# Learned estimates of DFT results

ML-r2SCAN run on Os on CdZnTe2(110) finished: interface energy = 2.10 J/m²
ML-r2SCAN run on Eu on InAlAs2(001) finished: interface energy = -3.04 J/m²